These calculated values have been blurred a little, so none is exact.

Property: most negative segregation energy; system: scandium in platinum at 500 K; approximate r²SCAN value: about -0.1 eV.
If you need the valence band offset of InP with respect to In<sub>0.3125</sub>Al<sub>0.125</sub>Ga<sub>0.5625</sub>As for the InP/In<sub>0.3125</sub>Al<sub>0.125</sub>Ga<sub>0.5625</sub>As heterojunction, (110) orientation, at the in-plane lattice constant of InP, approximate HSE06 + spin-orbit coupling gives -0.11 eV.
Applied to the Mg<sub>Hf</sub>–Al<sub>Hf</sub> center in monoclinic hafnium oxide (P2<sub>1</sub>/c) (remark: the host may rearrange around Al_Hf–Mg_Hf(-1)), approximate r²SCAN gives the trap level E<sub>t</sub> − E<sub>v</sub> (3−/−) as about 1.3 eV.
System: the H<sub>i</sub>–Zr<sub>Y</sub> center in C-type yttrium oxide; functional: approximate HSE06; binding energy for neutral pair from neutral constituents (positive means attraction): 3.49 eV.
For the energy on the substitutional site in the interior of Ge relative to the main interface site for substitutional Sn on Ge or Si sites at the Ge/Si<sub>0.25</sub>Ge<sub>0.75</sub>(001) interface (1.59×10¹⁴ per cm²) (remark: the alloy is an ordered stand-in), the approximate r²SCAN value is about 0.01 eV.
Evaluating the binding energy for neutral pair from neutral constituents (positive means attraction) for In on Zn's site next to a vacancy of Se in zinc-blende ZnSe (F-43m) with approximate HSE06 gives 0.99 eV.
With the approximate r²SCAN functional, the trap level E<sub>t</sub> − E<sub>v</sub> (3−/0) for a V<sub>Al</sub> center in rhombohedral lanthanum aluminate (R-3c) works out to -0.2 eV.
Property: dopant segregation energy referenced to the bulk; system: B substituting for Si in plane 5 (site 1, 4 Si neighbors) at the a-Ti<sub>0.50</sub>Si<sub>0.50</sub>/Si interface, sample 23; approximate HSE06 (Ansatz, unrelaxed) value: about -0.73 eV.
Checked the approximate HSE06 migration barrier in the (0 0 1) plane for Be migration by the interstitial mechanism in SiC (P63mc, 4H, charge +2) and got 1.47 eV.
If you need the ΔG<sub>seg</sub> at grain boundaries for magnesium in ruthenium at 550 K, approximate r²SCAN gives -0.66 eV.
Here the valence band offset of Pr<sub>2</sub>O<sub>2</sub>Se with respect to CuBS<sub>2</sub> for the trigonal Pr<sub>2</sub>O<sub>2</sub>Se(0001)/chalcopyrite CuBS<sub>2</sub>(110) interface (remark: 4f levels left out) is given by approximate r2SCAN+rVV10 with HSE06 band edges as about -0.3 eV.
Turning to the InAs<sub>0.875</sub>Sb<sub>0.125</sub>/Al<sub>0.6875</sub>Ga<sub>0.3125</sub>Sb heterojunction, (110) orientation, at the in-plane lattice constant of Al<sub>0.6875</sub>Ga<sub>0.3125</sub>Sb, the approximate HSE06 + spin-orbit coupling valence band offset of InAs<sub>0.875</sub>Sb<sub>0.125</sub> with respect to Al<sub>0.6875</sub>Ga<sub>0.3125</sub>Sb amounts to about -0.11 eV.
Going by approximate PBE0, the trap level E<sub>t</sub> − E<sub>v</sub> (2−/0) for the Mg<sub>B</sub>–Mg<sub>B</sub> center in hexagonal boron nitride (remark: Mg_B–Mg_B can rearrange into a lower defect) should be 3.21 eV.
Turning to monolayer WSSe (Se side down) on Au(111), the approximate r2SCAN+rVV10 unrelaxed work of separation W<sub>sep</sub> amounts to about 1.06 J m-2.
For a system consisting of the Ge/Hg<sub>0.3125</sub>Mg<sub>0.6875</sub>S heterojunction, (110) orientation, at the in-plane lattice constant of Ge, the approximate HSE06 + spin-orbit coupling valence band offset of Ge with respect to Hg<sub>0.3125</sub>Mg<sub>0.6875</sub>S is about 2.10 eV.
For P-4m2 HgCdTe2(001) [zincblende (100)] on C2/m Al2O3(100), the work of interfacial separation at the approximate r2SCAN+rVV10 level of theory is about 0.3 J m-2.
